A fitted model's guesses:

| Formula | Theory | Schottky barrier Φn [eV] |
|---|---|---|
| interface between Li (110) and KBr (001) (rock salt structure) | ML-r2SCAN+rVV10 with HSE06 band edges | 0.90 |